Estimates for ideal, clean interfaces

With surrogate r2SCAN+rVV10, we obtain for Fd-3m MgCu2(111) on P3121 GeO2(10-11) (remark: this method failed a lab check: work of separation) a work of separation of 2.61 J m-2.